Properties predicted by machine learning for possibly hypothetical materials (not simulated directly):

the zinc-blende ZnTe (110)/rhombohedral BiFeO3 (11-20) heterojunction was studied in ML-r2SCAN+rVV10 with HSE06 band edges, where its band offset VBM(ZnTe) − VBM(BiFeO3) equals 1.87 eV.
Within ML-r²SCAN, a-SiO2/(Be,B)Ox/a-HfO2 (Be:B = 75:25 in the interlayer) (remark: a learned potential made the glass; this method failed a lab check; the HfO2 is largely crystalline) is found to have a threshold-voltage change (ΔVTH) of 0.077 V.